rhombohedral Sc4P2Se (space group R-3m) by ML-r2SCAN+rVV10 → reflectance at 550 nm 27.0 %
tetragonal RhPd6Cu3Mn2 (space group I4/mmm) by ML-DFT (r2SCAN) → reflectance at 550 nm 60.7 %
orthorhombic Ni4Ga9Al8Sr3 (space group Immm) by ML-DFT (r2SCAN) → reflectance at 550 nm 59.4 %
Cu3Si2Ni (space group Ccc2) by ML-DFT (r2SCAN) → reflectance at 550 nm 59.2 %
hexagonal Ca2Ag2SbPd16 (space group P-62m) by ML-DFT (r2SCAN) → reflectance at 550 nm 56.2 %
cubic AlCu4Sc (space group F-43m) by ML-DFT (r2SCAN) → reflectance at 550 nm 68.6 %
rhombohedral Cu7Au2Hg3 (space group R-3m) by ML-DFT (r2SCAN) → reflectance at 550 nm 66.9 %
tetragonal MnTi5 (space group P4/mmm) by ML-DFT (r2SCAN) → reflectance at 550 nm 51.6 %
tetragonal PtPd2NiNb12 (space group I4mm) by ML-DFT (r2SCAN) → reflectance at 550 nm 64.6 %
La2ScAgAs3Ru (space group P4mm) by ML-DFT (r2SCAN) → reflectance at 550 nm 42.0 %
trigonal AuAgLa2Ge2 (space group P3m1) by ML-DFT (r2SCAN) → reflectance at 550 nm 49.8 %
LaRu2IrH2 (space group Cmmm) by ML-DFT (r2SCAN) → reflectance at 550 nm 57.9 %
orthorhombic Ni4Rh3B2 (space group Immm) by ML-DFT (r2SCAN) → reflectance at 550 nm 63.8 %
tetragonal Y4AsSe3 (space group I4/mmm) by ML-r2SCAN+rVV10 → reflectance at 550 nm 17.9 %
monoclinic Zn8Rh3 (space group C2/m) by ML-DFT (r2SCAN) → reflectance at 550 nm 48.9 %
tetragonal ordered SrZn2In1.5Ga0.5 (space group P-4m2) by ML-DFT (r2SCAN) → reflectance at 550 nm 55.9 %